Machine-learning estimates, not calculations

Within ML-predicted r2SCAN+rVV10, a Ti₂O (0001) (P3̄m1)/RuGa₂ (111) (Fddd) junction (remark: this method failed a lab check: work of separation) is found to have an ideal work of separation (W_sep) of 3.54 J/m².
Within ML-predicted r2SCAN+rVV10, a SrNbO₃ (010) (Pnma)/YP (100) (Fm3̄m) junction is found to have an ideal work of separation (W_sep) of 1.96 J/m².